formula, method, interface energy per unit area [J/m²]
SrVO3 on Si(111), ML-r2SCAN meta-GGA, -2.02
PtAl2/BeTe(001), ML-r2SCAN meta-GGA, 1.01
NiGe on 6H-SiC(000-1), ML-r2SCAN meta-GGA, 1.72
V3B2/ZnTe(110), ML-r2SCAN meta-GGA, 1.86
"ScPd/Si(110), with segregated Sb", ML-r2SCAN meta-GGA, 0.34
W5Si3/GaN(000-1), ML-r2SCAN meta-GGA, 1.86
RuO2/CdS(0001), ML-r2SCAN meta-GGA, 0.31
Ti5Ge3/4H-SiC(0001), ML-r2SCAN meta-GGA, 2.00